Estimates for ideal, clean interfaces

film of cubic antiperovskite Sr3BiN (110) on cubic InSb (110); surrogate r²SCAN+rVV10; ideal work of separation: 0.84 J/m^2
film of FeB-type ZrGe (001) on CdI2-type PdTe2 (0001); surrogate r²SCAN+rVV10; ideal work of separation: 1.7 J/m^2
film of tetragonal Zr2Si (001) on cubic PrH2 (111); surrogate r²SCAN+rVV10; ideal work of separation: 2.07 J/m^2
film of tetragonal Zr3Si (100) on SiO2 (001) (P43212); surrogate r²SCAN+rVV10 (remark: this method failed a lab check: work of separation); ideal work of separation: 3.17 J/m^2
film of tetragonal TaTe4 (100) on tetragonal LaOF (101); surrogate r²SCAN+rVV10 (remark: this method failed a lab check: work of separation); ideal work of separation: 0.37 J/m^2
film of orthorhombic PdF4 (100) on cubic CdTe (111)A; surrogate r²SCAN+rVV10; ideal work of separation: 3.06 J/m^2
film of orthorhombic WTe2 (001) on NaCl-type HgPo (100); surrogate r²SCAN+rVV10; ideal work of separation: 0.33 J/m^2
film of FeB-type TiB (210) on hexagonal NbB2 (10-11); surrogate r²SCAN+rVV10; ideal work of separation: 3.79 J/m^2